{"compound": "rhombohedral GdCd₇Zn₈SbTe₇Se₈", "space_group": "R3m, No. 160", "system": "(112̄0) surface", "method": "ML-r2SCAN+rVV10", "surface energy per unit area [J/m2]": 0.48}
{"compound": "monoclinic sodium metaphosphate (NaPO₃)", "space_group": "C2/c, No. 15", "system": "(311̄) surface", "method": "ML-r2SCAN meta-GGA", "surface energy per unit area [J/m2]": 0.46}
{"compound": "monoclinic MgMnSi₂O₆", "space_group": "C2/c, No. 15", "system": "(001) surface", "method": "ML-r2SCAN+U", "surface energy per unit area [J/m2]": 1.21}
{"compound": "tetragonal Ba₅P₃H", "space_group": "I4̄, No. 82", "system": "(112) surface", "method": "ML-r2SCAN+rVV10", "surface energy per unit area [J/m2]": 0.63}
{"compound": "orthorhombic Pd₅Cu₂Al", "space_group": "Pbam, No. 55", "system": "(031) surface", "method": "ML-DFT (PBEsol)", "surface energy per unit area [J/m2]": 1.77}
{"compound": "triclinic Cs₂₄TlIn₃Ga₄As₁₆", "space_group": "P1̄, No. 2", "system": "(101) surface", "method": "ML-r2SCAN meta-GGA", "surface energy per unit area [J/m2]": 0.20}
{"compound": "hexagonal Mg₂BN₂Br", "space_group": "P6̄m2, No. 187", "system": "(0001) surface", "method": "ML-r2SCAN meta-GGA", "surface energy per unit area [J/m2]": 0.30}
{"compound": "Rb5Sc5In8O21", "space_group": "P1", "system": "(010) surface", "method": "ML-r2SCAN meta-GGA", "surface energy per unit area [J/m2]": 0.75}
{"compound": "TaNb4B6", "space_group": "Cmmm", "system": "(110) surface", "method": "ML-r2SCAN meta-GGA", "surface energy per unit area [J/m2]": 3.49}
{"compound": "hexagonal Zr₆FeZn₂", "space_group": "P6̄2m, No. 189", "system": "(303̄1) surface", "method": "ML-r2SCAN meta-GGA", "surface energy per unit area [J/m2]": 1.70}
{"compound": "rhombohedral BaZrAs₂", "space_group": "R3m, No. 160", "system": "(112̄0) surface", "method": "ML-r2SCAN+rVV10", "surface energy per unit area [J/m2]": 0.79}
{"compound": "tetragonal LaIrPdSn₂", "space_group": "P4/nmm, No. 129", "system": "(101) surface", "method": "ML-r2SCAN meta-GGA", "surface energy per unit area [J/m2]": 1.16}
{"compound": "LiInP2O7", "space_group": "P21", "system": "(010) surface", "method": "ML-r2SCAN meta-GGA", "surface energy per unit area [J/m2]": 0.78}
{"compound": "monoclinic HfAlGeI₃F₆", "space_group": "P2₁/c, No. 14", "system": "(111̄) surface", "method": "ML-r2SCAN meta-GGA", "surface energy per unit area [J/m2]": 0.13}
{"compound": "Co4Au5", "space_group": "I4/mmm", "system": "(211) surface", "method": "ML-r2SCAN meta-GGA", "surface energy per unit area [J/m2]": 1.22}
{"compound": "W2CoB2", "space_group": "P4/mbm", "system": "(221) surface", "method": "ML-r2SCAN meta-GGA", "surface energy per unit area [J/m2]": 3.30}